Predictions of a model fitted to DFT for known or invented materials

Calculations on interstitial H in K3Y4VTeO9 (space group Pca21) (in the growth that favours it most) with ML-r2SCAN with HSE06 band edges (remark: further charges may be stable) yield a formation energy for E$_F$ in the middle of the band gap of 0.6 eV.
With ML-DD-r2SCANH with spin-orbit coupling, we obtain for BaTi$_2$Ge$_2$RuO$_{11}$ (space group Pm) an estimated band-gap energy of 2.8 eV.
Calculations on the CaPdGa$_6$(001) surface (space group P4/mmm) with ML-r2SCAN meta-GGA yield an E$_{surf}$ of 1.0 J/m^2.
With ML-r2SCAN meta-GGA, we obtain for Ge$_{14}$Te$_2$Pt$_7$Au (space group Cmm2) a shear modulus G of 52 GPa.